ML estimates (not calculations).

We ran ML-r²SCAN on Zr2NiAs2 (P6_3/mmc) and found that its imaginary part of the interband dielectric function at 0.75 eV is 44.9.
When TaWPt6 (Pmm2) is calculated with ML-r²SCAN, the imaginary part of the interband dielectric function at 0.75 eV is 36.6.
When BaLaMnSe3 (Cmcm) is calculated with ML-r²SCAN+rVV10, the imaginary part of the interband dielectric function at 0.75 eV is 3.82.
When Ac10Zr9P5 (Cc) is calculated with ML-r²SCAN, the imaginary part of the interband dielectric function at 0.75 eV is 51.
We ran ML-r²SCAN on Ba2Zn8Sn (P4/mmm) and found that its imaginary part of the interband dielectric function at 0.75 eV is 55.
When CuSn8In2 (P3) is calculated with ML-r²SCAN, the imaginary part of the interband dielectric function at 0.75 eV is 110.
We ran ML-r²SCAN on Sc6SnU2Se3 (P3m1) and found that its imaginary part of the interband dielectric function at 0.75 eV is 33.2.
We ran ML-r²SCAN on Hf2Zr2NbRu5 (P4/mmm) and found that its imaginary part of the interband dielectric function at 0.75 eV is 35.3.